Estimated by a model fitted to DFT

With ML-predicted r²SCAN+rVV10, we obtain for a film of Sb2Te(0001) on ZrS2(0001) (remark: this method failed a lab check: work of separation) a separation work of 0.3 J/m².
Calculations on a film of NbTe4(100) on LaSe(100) with ML-predicted r²SCAN+rVV10 yield a separation work of 1.23 J/m².
Calculations on a film of TiSi2(001) [Fddd] on hexagonal NbN(10-12) with ML-predicted r²SCAN+rVV10 yield a separation work of 3.89 J/m².
Calculations on a film of TiS2(0001) on TbN(100) with ML-predicted r²SCAN+rVV10 yield a separation work of 0.99 J/m².